Approximate values: calculated results with some random noise added.

For vacancy-assisted diffusion of substitutional Ta on W sites in bcc W, the highest transition state energy for dopant hopping expected from approximate r²SCAN is about 1.1 eV.
In the case of Fe migration by the vacancy mechanism in Al2O3 (C2/m, θ-phase, on Al's site, paired with a vacancy of Al, charge -3, unpaired electrons: 5), the highest transition state energy for dopant hopping from approximate HSE is 1.7 eV.
Modelling vacancy-assisted diffusion of substitutional S on N sites in β-Si3N4 (2+ charge state) with approximate r²SCAN, one finds that the highest transition state energy for dopant hopping is about 5.24 eV.
Going by approximate r²SCAN, the highest transition state energy for dopant hopping for Al migration by the vacancy mechanism in C (Fd-3m, diamond-cubic, on C's site, paired with a vacancy of C, charge -2, unpaired electrons: 1) (remark: The r2SCAN search in the smaller supercell gave a path whose top lies 0.2 eV above this path's highest saddle in that same cell) should be about 7.24 eV.
Question: For C migration by the vacancy mechanism in GeO2 (P3121, α-quartz, on O's site, paired with a vacancy of O, charge -2), what is the highest transition state energy for dopant hopping in approximate HSE? Answer: about 3.0 eV.
Result for vacancy-assisted diffusion of substitutional S on N sites in orthorhombic Si2N2O (2+ charge state) (remark: At the highest saddle the closed shell isn't the lowest electronic state), approximate HSE level, highest transition state energy for dopant hopping: 3.69 eV.
Applied to vacancy-assisted diffusion of substitutional Al on Hf sites in monoclinic HfO2 (5- charge state) (remark: The guest and the vacancy have formal charges of one sign, so they may repel, and be kept together only by the definition), approximate HSE gives the highest transition state energy for dopant hopping as about 1.1 eV.
Next is vacancy-assisted diffusion of substitutional Au on Ir sites in fcc Ir, where approximate r²SCAN puts the highest transition state energy for dopant hopping at about 1.22 eV.
In approximate HSE, the highest transition state energy for dopant hopping associated with B migration by the vacancy mechanism in Ge (Fd-3m, diamond-cubic, on Ge's site, paired with a vacancy of Ge, charge -1) (remark: At the lowest form or the saddle a carrier is only weakly bound, and spreads over much of the supercell) is about 2.17 eV.
At the approximate r²SCAN level, the highest transition state energy for dopant hopping for vacancy-assisted diffusion of substitutional Ti on Ga sites in zinc blende GaAs (2- charge state) is about 1.03 eV.
Approximate r²SCAN predicts the highest transition state energy for dopant hopping for vacancy-assisted diffusion of substitutional Ge on Ga sites in zinc blende GaP (2- charge state) to be about 2.45 eV.
Our approximate r²SCAN estimate of the highest transition state energy for dopant hopping for Al migration by the vacancy mechanism in TaC (Fm-3m, rock-salt, on Ta's site, paired with a vacancy of Ta) (remark: The lowest form has the vacancy as far from the guest as the definition allows, so they may repel, and be kept together only by the definition) is about 2.28 eV.
Based on approximate HSE, the highest transition state energy for dopant hopping for vacancy-assisted diffusion of substitutional C on O sites in rutile SnO2 (neutral charge state, unpaired electrons: 2) (remark: At the lowest form or the saddle a carrier is only weakly bound, and spreads over much of the supercell) is estimated at about 2.18 eV.
The approximate r²SCAN functional places the highest transition state energy for dopant hopping for vacancy-assisted diffusion of substitutional vanadium on Ni sites in fluorite-type NiSi2 (remark: The search reached its limit of time before it had tried every likely hop, so a lower path is likelier than usual; The final single points moved r2SCAN's barrier by +0.37 eV, so it depends on the k-points, or on which electronic state a run finds; In r2SCAN the search met a form with two or more host atoms on other elements' sites, 2.4 eV under the path's top) at 2.8 eV.
For reference, the approximate r²SCAN highest transition state energy for dopant hopping for B migration by the vacancy mechanism in C (Fd-3m, diamond-cubic, on C's site, paired with a vacancy of C, charge -2, unpaired electrons: 1) is 0.83 eV.
For vacancy-assisted diffusion of substitutional N on O sites in zircon-type ZrSiO4 (1- charge state) (remark: At the highest saddle the closed shell isn't the lowest electronic state), approximate HSE gives the highest transition state energy for dopant hopping as about 4.51 eV.
